Estimates, from a fitted model

# ML-estimated thermal conductivity [W/(m K)]; ML-estimated highest optical phonon frequency [cm⁻¹]; ML-estimated melting point [K]; ML-estimated incompressibility [GPa]; ML-estimated volume per atom [Å³/atom]
KP<sub>2</sub> is 1.6 559 868 18 27.4
AgCs<sub>3</sub>Te<sub>2</sub> is 0.60 154 922 13 48.5
Hg<sub>2</sub>Sm<sub>2</sub>Cs<sub>2</sub>S<sub>5</sub> is 0.65 314 1270 34 29.1
NiAs<sub>3</sub> is 16 292 1014 110 17.59
Ru<sub>2</sub>K<sub>2</sub>O<sub>5</sub> is 3.4 712 1362 78 14.20
Pt<sub>7</sub>Ba<sub>12</sub>Tb<sub>2</sub> is 1.2 133 1084 24 37.7
AgTl<sub>7</sub>Ge<sub>6</sub>Se<sub>16</sub> is 0.41 298 792 22 27.9
Al<sub>0.9</sub>In<sub>0.1</sub>Sb is 13 333 1164 55 29.4
CsLu(MoO4)2 is 2.2 973 1442 34 18.19
Tb<sub>6</sub>CdGe<sub>2</sub>Te<sub>14</sub> is 0.64 206 1326 45 30.1
TiPrSb is 3.4 224 1916 71 24.9
MnBa<sub>2</sub>Ge<sub>2</sub>Te<sub>6</sub>O is 0.69 482 1058 29 32.6
Yb<sub>3</sub>B<sub>5</sub>WO<sub>15</sub> is 3.7 1421 1763 120 11.05
Ag3As5O14 is 3.7 859 1065 100 12.11
K3Bi2I6Cl3 is 0.28 216 754 14 39.1
AgCuO is 2.6 591 1216 80 14.75
NiKAsS<sub>3</sub> is 1.5 423 924 23 22.9
Ti<sub>0.05</sub>Si<sub>2.95</sub>NP<sub>4</sub> is 9 788 1259 70 17.37
Si<sub>0.89</sub>Ge<sub>0.11</sub> is 33 515 1468 90 20.3
P<sub>2</sub>BeSi is 65 613 1990 100 16.54
PdNb<sub>2</sub>Se<sub>6</sub> is 5.5 303 1419 47 21.4
Ru<sub>12</sub>Yb<sub>2</sub>P<sub>7</sub> is 10 478 1959 220 14.03
CsPt2O3 is 3.8 655 1342 53 19.27
Sr(LiO)2 is 6.4 513 1795 80 12.09